Estimated by a model fitted to DFT

[surrogate r²SCAN+rVV10] P-3m1 CaCd2P2(0001) on P21/m ZrSe3(001): work per unit area to separate the interface into two free surfaces = 0.5 J/m^2
[surrogate r²SCAN+rVV10] K(110) on top of CoSi2(110) (remark: this method has passed no lab check, and failed one on pairs that react): reversible work per unit area to separate the interface into two free surfaces = 1.3 J/m^2
[surrogate r²SCAN+rVV10] Ce(001) on top of PbWO4(001) (remark: this method failed a lab check: a work of adhesion's change between two substrates): reversible work per unit area to separate the interface into two free surfaces = 1.8 J/m^2
[surrogate r²SCAN+rVV10] LaPb3(100) (Pm-3m) covered by YbIn(110) (Pm-3m): work per unit area to separate the interface into two free surfaces = 1.4 J/m^2
[surrogate r²SCAN+rVV10] MoP2(111) (Cmc21) covered by LuPd(110) (Pm-3m): work per unit area to separate the interface into two free surfaces = 2.8 J/m^2
[surrogate r²SCAN+rVV10] MgAl2O4(111) (Fd-3m) covered by Zr2InN(0001) (P63/mmc) (remark: this method failed a lab check: work of separation): work per unit area to separate the interface into two free surfaces = 2.5 J/m^2
[surrogate r²SCAN+rVV10] FePt(100) (P4/mmm) covered by WB(001) (I41/amd): work per unit area to separate the interface into two free surfaces = 4.9 J/m^2
[surrogate r²SCAN+rVV10] I4/mmm WSi2(101) on Fm-3m PbF2(111) (remark: this method failed a lab check: work of separation): work per unit area to separate the interface into two free surfaces = 0.7 J/m^2
[surrogate r²SCAN+rVV10] MoS2(0001) (P63/mmc) covered by PtSn(10-10) (P63/mmc) (remark: this method failed a lab check: work of separation): work per unit area to separate the interface into two free surfaces = 0.5 J/m^2
[surrogate r²SCAN+rVV10] LiZnN(110) (F-43m) covered by Co2MnAl(110) (Fm-3m) (remark: this method failed a lab check: work of separation): work per unit area to separate the interface into two free surfaces = 2.6 J/m^2
[surrogate r²SCAN+rVV10] GeTe(11-20) (R3m) covered by Th3P4(110) (I-43d): work per unit area to separate the interface into two free surfaces = 1 J/m^2
[surrogate r²SCAN+rVV10] ScF3(110) (Pm-3m) covered by LaSe(100) (Fm-3m) (remark: this method failed a lab check: work of separation): work per unit area to separate the interface into two free surfaces = 0.7 J/m^2
[surrogate r²SCAN+rVV10] TeO3(01-12) (R-3c) covered by TmAu(110) (Pm-3m) (remark: this method failed a lab check: work of separation): work per unit area to separate the interface into two free surfaces = 4.9 J/m^2
[surrogate r²SCAN+rVV10] Ca(001) on top of Si-terminated Mo5Si3(110) (remark: this method has passed no lab check, and failed one on pairs that react): reversible work per unit area to separate the interface into two free surfaces = 2.2 J/m^2
[surrogate r²SCAN+rVV10] Cu3AsS4(110) (Pmn21) covered by IrO2(110) (P42/mnm) (remark: this method failed a lab check: work of separation): work per unit area to separate the interface into two free surfaces = 1.2 J/m^2
[surrogate r²SCAN+rVV10] ErSb(100) (Fm-3m) covered by TiGe2(010) (Fddd): work per unit area to separate the interface into two free surfaces = 1.2 J/m^2
[surrogate r²SCAN+rVV10] AlInAs2(112) (P-4m2) [zincblende (110)] covered by Nb3Au(110) (Pm-3n) (remark: this method failed a lab check: work of separation): work per unit area to separate the interface into two free surfaces = 2.9 J/m^2
[surrogate r²SCAN+rVV10] RuAl(111) (Pm-3m) covered by Nb3Sn(111) (Pm-3n): work per unit area to separate the interface into two free surfaces = 6 J/m^2
[surrogate r²SCAN+rVV10] GdAlO3(001) (Pnma) covered by YIr2(110) (Fd-3m) (remark: this method failed a lab check: work of separation): work per unit area to separate the interface into two free surfaces = 1.9 J/m^2
[surrogate r²SCAN+rVV10] P6/mmm MgB2(10-11) on I4/mmm Mn2Au(001): work per unit area to separate the interface into two free surfaces = 3 J/m^2
[surrogate r²SCAN+rVV10] SiC(110) (F-43m) covered by ZrCl2(0001) (R3m): work per unit area to separate the interface into two free surfaces = 0.3 J/m^2
[surrogate r²SCAN+rVV10] ThRh3(110) (Pm-3m) covered by Ni3Sn4(001) (C2/m): work per unit area to separate the interface into two free surfaces = 3.5 J/m^2
[surrogate r²SCAN+rVV10] HfO2(100) (P42/nmc) covered by YSi2(11-20) (P6/mmm) (remark: this method failed a lab check: work of separation): work per unit area to separate the interface into two free surfaces = 1.3 J/m^2
[surrogate r²SCAN+rVV10] Ba2OTe(001) (P4/nmm) covered by KF(100) (Fm-3m): work per unit area to separate the interface into two free surfaces = 0.4 J/m^2
[surrogate r²SCAN+rVV10] R-3m Bi(0001) on C2/m TiO(201): work per unit area to separate the interface into two free surfaces = 1.4 J/m^2
[surrogate r²SCAN+rVV10] P63/mmc Ta4AlC3(0001) on R-3c LaAlO3(01-12) (remark: this method failed a lab check: work of separation): work per unit area to separate the interface into two free surfaces = 1.6 J/m^2
[surrogate r²SCAN+rVV10] BaF2(110) (Fm-3m) covered by YCu5(0001) (P6/mmm) (remark: this method failed a lab check: work of separation): work per unit area to separate the interface into two free surfaces = 1.1 J/m^2
[surrogate r²SCAN+rVV10] SrAs(10-10) (P-62m) covered by PaAs(100) (Fm-3m) (remark: this method failed a lab check: work of separation): work per unit area to separate the interface into two free surfaces = 1.2 J/m^2
[surrogate r²SCAN+rVV10] Fd-3m Ge(111) on I41/amd YPO4(100): work per unit area to separate the interface into two free surfaces = 0.7 J/m^2
[surrogate r²SCAN+rVV10] Fm-3m Rh2P(100) on Pnma NiGe(011): work per unit area to separate the interface into two free surfaces = 4 J/m^2
[surrogate r²SCAN+rVV10] CuBS2(101) (I-42d) covered by HfO2(100) (Pca21): work per unit area to separate the interface into two free surfaces = 0.9 J/m^2
[surrogate r²SCAN+rVV10] P6/mmm SrAg5(0001) on P-62m Pd2Si(0001): work per unit area to separate the interface into two free surfaces = 2.4 J/m^2